Machine-learning estimates, not calculations

With ML-r²SCAN+rVV10, we obtain for Ta(110) in contact with TiSi2(010) (C49 structure) (remark: this method has passed no lab check, and failed one on pairs that react) a work of separation of 4.3 J/m².
With ML-r²SCAN+rVV10, we obtain for cubic Co(100) deposited on cubic TiC(100) a work of separation of 3.38 J/m².